Rough figures, taken from calculations and perturbed at random.

The approximate r²SCAN result for the ΔE (substituting for Ge in Si0.75Ge0.25 atomic layer 2, relative to the main interface site) of substitutional Bi on Ge or Si sites at the Si0.75Ge0.25/Si(001) interface (1.69×10¹⁴ atoms/cm²) (remark: the alloy is an ordered stand-in) is about 0.00 eV.
We report the approximate r²SCAN E(P site, bulk InP) − E(main interface site) for O_As or O_P at the In0.5Ga0.5As/InP(001) interface (1.43×10¹⁴ atoms/cm²) as about 0.04 eV.
We consider In in place of Ge or Si at the interface of Si0.5Ge0.5 on Si(111) (1.95×10¹⁴ per cm²) (remark: the alloy is an ordered stand-in), for which the approximate r²SCAN energy at the substitutional site in the third Si atomic layer relative to the main interface site is 0.2 eV.
What does approximate r²SCAN give for the energy at the substitutional site in the third Si atomic layer relative to the main interface site of As in place of Ge or Si at the interface of Si0.5Ge0.5 on Si(110) (1.19×10¹⁴ per cm²) (remark: the alloy is an ordered stand-in)? about 0.00 eV.
The entry for Cl as an interstitial at the interface of In0.25Ga0.75As on GaAs(001) (1.56×10¹⁴ per cm²) records the approximate r²SCAN energy at an interstitial site in the interface with respect to the main interfacial site as -0.02 eV.
Approximate HSE06 predicts the E(Si site, bulk Si0.5Ge0.5) − E(main interface site) for S in place of Ge or Si at the interface of Si0.5Ge0.5 on Si(111) (1.95×10¹⁴ per cm²) (remark: the alloy is an ordered stand-in) to be about 0.14 eV.
